Surrogate-model predictions

Formula & Theory & Remark & W_sep [J m-2] \\
\hline
TiSi2(001) [Fddd]/BeTe(111)B [F-43m] junction & estimated r²SCAN+rVV10 & this method failed a lab check: work of separation & 1.16 \\
Pm-3m RuAl(111) on P63/mmc Mg(0001) & estimated r²SCAN+rVV10 & - & 3.35 \\
Ta2Se(001) [P4/nmm]/KAlF4(001) [P4/mbm] junction & estimated r²SCAN+rVV10 & this method failed a lab check: work of separation & 0.15 \\
TiRe(111) [Pm-3m]/Ba2CaWO6(101) [I4/m] junction & estimated r²SCAN+rVV10 & this method failed a lab check: work of separation & 1.95 \\